Approximate values from a learned model for materials that may not exist (not simulated directly).

When Pb₂SiN₄ [P2₁/c, no. 14] is calculated with ML-B3LYP, the optical dielectric constant is 7.58.